Neural-network predictions for known or invented materials

ML-DFT (r2SCAN) run on a-Ni90Sn3P7 (remark: a learned potential made the glass) finished: density = 8.79 g/cm³
ML-r²SCAN+rVV10 run on non-crystalline (SiO2)0.63(Ga2O3)0.281(Al2O3)0.089 (remark: a learned potential made the glass) finished: density = 3.29 g/cm³